Estimated by a model fitted to DFT

Within ML-HSE, a Sb_Si-Cu_i pair in alpha-quartz SiO2 (P3221, trigonal) (remark: shallow levels aren't counted) is found to have an Ec − ε(+1/+2) of 4.67 eV. Within ML-predicted HSE, Ag on In's site next to C on In's site in bixbyite In2O3 (Ia-3) (remark: shallow levels aren't counted) is found to have an Ec − ε(-1/0) of 1.19 eV.